{"compound": "SrGd2O4", "space_group": "Pnma", "method": "ML-HSE06", "ion-clamped dielectric constant": 3.82}
{"compound": "Y₂Au on an InP (100) substrate", "method": "ML-r2SCAN", "specific interfacial energy [J/m^2]": -1.67}
{"compound": "ErMg3AlO6", "space_group": "Ia-3", "method": "ML-r2SCAN", "G [GPa]": 96}
{"compound": "Na₃AgMo₂I₉Br₃", "space_group": "I4/mcm", "method": "ML-HSE06", "predicted Eg [eV]": 0.57}